- La2Np3Al10Sn9 in Pm-3m: ML-r2SCAN modulus of elasticity in shear 40 GPa
- Sr3BeZnAs2S2 in P2/m: ML-r²SCAN+rVV10 modulus of elasticity in shear 38 GPa
- Pr2PdO4 in I4/mmm: ML-r2SCAN modulus of elasticity in shear 58 GPa
- Ti3Nb21V14As40 in R-3m: ML-r2SCAN modulus of elasticity in shear 93 GPa